| formula | space group | system | method | barrier height for migration [eV] |
|---|---|---|---|---|
| ScBN2 | Pmc2_1, no. 26 | Sc vacancy hopping, ion charge: 3, path: the easiest | ML-r²SCAN on a learned potential's paths | 1.85 |
| CaO | Fm-3m | O migration by the vacancy mechanism, charge: -2, path: the easiest | ML-HSE06 on a learned potential's paths | 1.95 |
| Ca3Al2P4 | C2/c, no. 15 | Al interstitial migration, ion charge: 3, path: the easiest | ML-r²SCAN on a learned potential's paths | 0.80 |
| AlN | P6_3mc, no. 186 | Al vacancy hopping, ion charge: 3, path: the easiest | ML-r²SCAN on a learned potential's paths | 2.22 |
| Li8La2Nb7VO27 | R3, no. 146 | Li interstitial migration, ion charge: 1, path: the easiest | ML-HSE06 on a learned potential's paths | 0.61 |
| Na2Ho2Ga2TeO10 | P2_1/c, no. 14 | Na interstitial migration, ion charge: 1, path: the easiest | ML-HSE06 on a learned potential's paths | 0.22 |
| Cu2(AsO4)F | C2/c | F migration by the vacancy mechanism, charge: -1, path: the easiest | ML-HSE06 on a learned potential's paths | 0.30 |
| CsZn2GeP3 | Ama2, no. 40 | Zn interstitial migration, ion charge: 3, path: the easiest | ML-HSE06 on a learned potential's paths | 0.48 |
| Mg6PtSn2 | Immm, no. 71 | Mg vacancy hopping, path: the easiest | ML-r²SCAN on a learned potential's paths | 0.50 |
| Ra5Sb3F | I4/mcm, no. 140 | Ra interstitial migration, ion charge: 2, path: the easiest | ML-HSE06 on a learned potential's paths | 0.24 |
| TiAl5GeO11 | P4_2mc, no. 105 | Al vacancy hopping, ion charge: 2, path: the easiest | ML-HSE06 on a learned potential's paths | 1.92 |
| Gd2Ta2Nb2PbO14 | C2/c | Gd migration by the vacancy mechanism, charge: 3, path: the easiest | ML-r²SCAN on a learned potential's paths | 3.28 |
| MgSe | P6_3mc, no. 186 | Mg vacancy hopping, ion charge: 2, path: the easiest | ML-r²SCAN+rVV10 on a learned potential's paths | 0.74 |
| HgBe3S4 | R3m, no. 160 | Hg interstitial migration, ion charge: 2, path: the easiest | ML-HSE06 on a learned potential's paths | 0.36 |
| CaCo3 | Pm-3m, no. 221 | Co interstitial migration, path: the easiest | ML-r²SCAN on a learned potential's paths | 0.46 |
| NbSi3 | I4/mmm, no. 139 | Si vacancy hopping, path: the easiest | ML-r²SCAN on a learned potential's paths | 0.46 |
| MgRhGa2 | Fmm2 | Rh migration by the vacancy mechanism, path: the easiest | ML-r²SCAN on a learned potential's paths | 2.10 |
| Zr4N3 | Pm-3m, no. 221 | N vacancy hopping, path: the easiest | ML-r²SCAN on a learned potential's paths | 2.86 |
| MgGaBiO4 | R-3m, no. 166 | O vacancy hopping, ion charge: -2, path: the easiest | ML-r²SCAN on a learned potential's paths | 0.79 |
| NiPdAl2Si2 | P-4m2, no. 115 | Pd interstitial migration, path: the easiest | ML-r²SCAN on a learned potential's paths | 0.95 |
| ScTaO4 | P2/c, no. 13 | O vacancy hopping, ion charge: -2, path: the easiest | ML-HSE06 on a learned potential's paths | 1.17 |
| Rb2ZnSiS4 | I-4, no. 82 | Rb interstitial migration, ion charge: 1, path: the easiest | ML-r²SCAN on a learned potential's paths | 0.15 |
| Li2SnTe3 | Cc | Li migration by the interstitial mechanism, charge: 1, path: the easiest | ML-r²SCAN+rVV10 on a learned potential's paths | 0.28 |
| NaV3O7 | P1, no. 1 | O vacancy hopping, ion charge: -2, path: the easiest | ML-HSE06 on a learned potential's paths | 0.49 |